Machine-learning estimates, not calculations

When MoO2 (010) [P21/c]/MgCl2 (0001) [P-3m1] is calculated with ML-estimated r2SCAN+rVV10 (remark: this method failed a lab check: work of separation), the W_sep is 0.17 J/m^2. When Ni3Se2 (10-11) [R32]/Ti (0001) [P63/mmc] is calculated with ML-estimated r2SCAN+rVV10, the W_sep is 3.45 J/m^2. We ran ML-estimated r2SCAN+rVV10 on Pm-3m LaMg(111) on P-3m1 MgCl2(0001) (remark: this method failed a lab check: work of separation) and found that its W_sep is 0.32 J/m^2. When P-3m1 PtSe2(0001) on Fm-3m K2O(111) is calculated with ML-estimated r2SCAN+rVV10 (remark: this method failed a lab check: work of separation), the W_sep is 0.42 J/m^2. When C2/m Nb6C5(11-1) on R-3m Ti5Al2C3(0001) is calculated with ML-estimated r2SCAN+rVV10, the W_sep is 3.96 J/m^2. When InBr (010) [Cmcm]/K2PtCl6 (100) [Fm-3m] is calculated with ML-estimated r2SCAN+rVV10, the W_sep is 0.31 J/m^2. When Cu3AsS4 (010) [Pmn21]/Li2CeN2 (0001) [P-3m1] is calculated with ML-estimated r2SCAN+rVV10, the W_sep is 0.72 J/m^2. When Rb2Se (110) [Fm-3m]/ScAuSn (110) [F-43m] is calculated with ML-estimated r2SCAN+rVV10, the W_sep is 0.89 J/m^2. When P42/mnm Ti2N(110) on I4/mmm Ba2ZrO4(110) is calculated with ML-estimated r2SCAN+rVV10 (remark: this method failed a lab check: work of separation), the W_sep is 1.88 J/m^2. We ran ML-estimated r2SCAN+rVV10 on I4/mcm Ni2B(101) on I4/mcm W5Si3(110) and found that its W_sep is 5.23 J/m^2. When Nb3Si2 (110) [P4/mbm]/Nb2GaC (0001) [P63/mmc] is calculated with ML-estimated r2SCAN+rVV10, the W_sep is 4.59 J/m^2. We ran ML-estimated r2SCAN+rVV10 on a film of In (101) on MoB (112) (remark: this method has passed no lab check, and failed one on pairs that react) and found that its W_sep is 2.05 J/m^2.